Approximate values from a learned model for known or invented materials.

## tetragonal TiAlAg3GeAu2Se8 (No. 107)
ML-r2SCAN+rVV10 results
absorptive part ε2 of the complex permittivity for 633 nm light: 5.4

## hexagonal Sr2Ca3InAl5 (No. 187)
ML-r2SCAN results
absorptive part ε2 of the complex permittivity for 633 nm light: 17.7

## Ti8AlIn3Sb16 (P-4m2)
ML-r2SCAN+rVV10 results
absorptive part ε2 of the complex permittivity for 633 nm light: 24.1

## pyrite-type RhTe2
ML-r2SCAN results
absorptive part ε2 of the complex permittivity for 633 nm light: 15.5

## tetragonal Mg8Si (No. 139)
ML-r2SCAN results
absorptive part ε2 of the complex permittivity for 633 nm light: 19.5

## tetragonal Y2Pt9Zn (No. 123)
ML-r2SCAN results
absorptive part ε2 of the complex permittivity for 633 nm light: 24.3

## hexagonal TaCuAu2 (No. 174)
ML-r2SCAN results
absorptive part ε2 of the complex permittivity for 633 nm light: 18.7

## triclinic Zr3Mn2Ni4 (No. 2)
ML-r2SCAN results
absorptive part ε2 of the complex permittivity for 633 nm light: 25.4

## tetragonal Sr4Cd3Tl (No. 139)
ML-r2SCAN results
absorptive part ε2 of the complex permittivity for 633 nm light: 11.8

## K3Hg4F12 (Im-3)
ML-r2SCAN results
absorptive part ε2 of the complex permittivity for 633 nm light: 0.1

## rhombohedral SrSc2Y9 (No. 166)
ML-r2SCAN results
absorptive part ε2 of the complex permittivity for 633 nm light: 16.2

## tetragonal Hf28Sc4Cu7AgIr24 (No. 111)
ML-r2SCAN results
absorptive part ε2 of the complex permittivity for 633 nm light: 17.9

## NbPd4Zn3 (P4/mmm)
ML-r2SCAN results
absorptive part ε2 of the complex permittivity for 633 nm light: 17.2

## trigonal Ti3H2RhSe4 (No. 143)
ML-r2SCAN results
absorptive part ε2 of the complex permittivity for 633 nm light: 11.4

## Sc4Mo5 (C2/m)
ML-r2SCAN results
absorptive part ε2 of the complex permittivity for 633 nm light: 25.5

## orthorhombic Hf3Al3Si2 (No. 63)
ML-r2SCAN results
absorptive part ε2 of the complex permittivity for 633 nm light: 23.7

## rhombohedral Sr3Pd7Sn2 (No. 166)
ML-r2SCAN results
absorptive part ε2 of the complex permittivity for 633 nm light: 15.3

## monoclinic AuZn2Ga (No. 12)
ML-r2SCAN results
absorptive part ε2 of the complex permittivity for 633 nm light: 29.4

## rhombohedral Sc4Pd2PtAl (No. 166)
ML-r2SCAN results
absorptive part ε2 of the complex permittivity for 633 nm light: 9.4

## rhombohedral Be4Ru2Ni (No. 166)
ML-r2SCAN results
absorptive part ε2 of the complex permittivity for 633 nm light: 21.8

## monoclinic In3Cu4Au2 (No. 12)
ML-r2SCAN results
absorptive part ε2 of the complex permittivity for 633 nm light: 16.2

## tetragonal HfNi15Sn4 (No. 123)
ML-r2SCAN results
absorptive part ε2 of the complex permittivity for 633 nm light: 22.2

## rhombohedral CaY2Pd2Zn7 (No. 166)
ML-r2SCAN results
absorptive part ε2 of the complex permittivity for 633 nm light: 9.8

## hexagonal BaMg2La3 (No. 194)
ML-r2SCAN results
absorptive part ε2 of the complex permittivity for 633 nm light: 17.3

## HfNiZn4 (F-43m)
ML-r2SCAN results
absorptive part ε2 of the complex permittivity for 633 nm light: 29.1

## orthorhombic Pd8Al2Ge (No. 71)
ML-r2SCAN results
absorptive part ε2 of the complex permittivity for 633 nm light: 19.5

## MnPt4Zn3 (I4/mmm)
ML-r2SCAN results
absorptive part ε2 of the complex permittivity for 633 nm light: 21.7

## Pd5ScSn4 (Immm)
ML-r2SCAN results
absorptive part ε2 of the complex permittivity for 633 nm light: 19.1

## CuSiP2Pd10 (Pmma)
ML-r2SCAN results
absorptive part ε2 of the complex permittivity for 633 nm light: 19.1

## tetragonal Cs3Nb2AlC28 (No. 123)
ML-r2SCAN results
absorptive part ε2 of the complex permittivity for 633 nm light: 2.0

## cubic LaYGaCo (No. 216)
ML-r2SCAN results
absorptive part ε2 of the complex permittivity for 633 nm light: 23.6

## orthorhombic CaCu3Ga2 (No. 63)
ML-r2SCAN results
absorptive part ε2 of the complex permittivity for 633 nm light: 17.4